triclinic Co$_4$Ga$_7$Al$_7$N$_{18}$ (P$\bar{1}$)
functional: ML-r2SCAN
shear modulus G: 96 GPa

orthorhombic ZnPd$_3$Y$_3$ (Cmcm), (100) face
functional: ML-r2SCAN
surface energy: 1.3 J m⁻²

monoclinic Ag$_2$Te$_3$O$_8$ (P2$_1$/c)
functional: ML-HSE06
ε$_{inf}$: 4.4

triclinic NbSc$_3$Sr$_2$K$_2$O$_{12}$ (P1)
functional: ML-r2SCAN+rVV10
predicted energy band gap: 2.0 eV